Surrogate-model predictions

ML-predicted r²SCAN+rVV10 gives P63/mmc Ti3AlC2(0001) on I4/mmm Gd2BiO2(001) a work of separation of 3.46 J/m².
ML-predicted r²SCAN+rVV10 gives Fd-3m C(110) on Pnma Sr3GeO(001) a work of separation of 1.55 J/m².
ML-predicted r²SCAN+rVV10 predicts that P6/mmm NbB2(11-20) on P6/mmm LaCu2(10-11) has a work of separation of 3.17 J/m².
ML-predicted r²SCAN+rVV10 predicts that Fm-3m Pb(111) on Pmmn Cu3Ge(001) has a work of separation of 1.56 J/m².
ML-predicted r²SCAN+rVV10 gives Fm-3m ZrO2(110) on I-42m NiSi3P4(102) a work of separation of 1.79 J/m².
ML-predicted r²SCAN+rVV10 gives Pm-3m PrMg(100) on Fm-3m La(100) a work of separation of 1.56 J/m².
ML-predicted r²SCAN+rVV10 gives Fm-3m NbN(100) on Fm-3m Au(111) a work of separation of 1.73 J/m².
ML-predicted r²SCAN+rVV10 predicts that P-4m2 Ga2AsP(100) [zincblende (110)] on P6_3mc ZnO(11-20) has a work of separation of 1.21 J/m².
ML-predicted r²SCAN+rVV10 predicts that Ibam Ba2ZnSb2(010) on P4_2/nmc ZrO2(001) has a work of separation of 0.75 J/m².
ML-predicted r²SCAN+rVV10 predicts that Fd-3m LiGa(110) on I-42d ZnGeP2(110) (remark: this method failed a lab check: work of separation) has a work of separation of 1.41 J/m².
ML-predicted r²SCAN+rVV10 predicts that P6/mmm SrPd5(0001) on Fm-3m Pb(111) has a work of separation of 2.7 J/m².
ML-predicted r²SCAN+rVV10 predicts that P-3m1 SnSe2(0001) on Pmn21 Cu3PSe4(010) has a work of separation of 0.26 J/m².
ML-predicted r²SCAN+rVV10 gives Pm-3m PrCd(110) on P-6m2 ZrTe(11-20) a work of separation of 1.59 J/m².
ML-predicted r²SCAN+rVV10 gives R3m GeTe(11-20) on Pnnm CaCl2(100) a work of separation of 0.21 J/m².
ML-predicted r²SCAN+rVV10 predicts that P-6m2 TaN(11-20) on Pm-3m Ti3InN(100) has a work of separation of 3.83 J/m².
ML-predicted r²SCAN+rVV10 predicts that R-3m BaGeF6(01-12) on P4_12_12 TeO2(100) has a work of separation of 0.46 J/m².